Estimates only: a machine-learned model predicted what each named method would give, and no value below is a calculation or measurement. Some random noise has been added.

The ML-r2SCAN+rVV10 work of separation (relaxed separated slabs minus the joined interface, per unit area, with the impurity on its preferred side) for an interface holding an amount of chlorine equivalent to 0.60 ML between Cu (111) and CaO (001) (remark: this method failed a lab check: a work of adhesion's change between two substrates) is 0.6 J m⁻².
In the ML-HSE06 description of the Te_O-Mn_Hf associate in HfSiO4 (I41/amd, tetragonal), the binding energy (neutral pair from neutral constituents, positive if bound) is 2.7 eV.
For W (110)/tungsten carbide-structured TaN (10-10) with phosphorus at 1 monolayer coverage between film and substrate (remark: this method has passed no lab check, and failed one on pairs that react), ML-r2SCAN+rVV10 gives the relaxed work of separation (cost per unit area of detaching the film, with the impurity on the more favourable face) as 0.2 J m⁻².
Density functional theory with ML-HSE06 puts the binding energy of the complex (energy released on pairing) for neutral pair from neutral constituents for interstitial chlorine next to interstitial hydrogen in 3C-SiC at 3.3 eV.
Using ML-r2SCAN, we find that the segregation energy per atom (most stable interface position minus a position inside the semiconductor) for an interstitial gold atom at the interface between Os and Ge (110) (remark: an idealized interface) is about -2.3 eV.
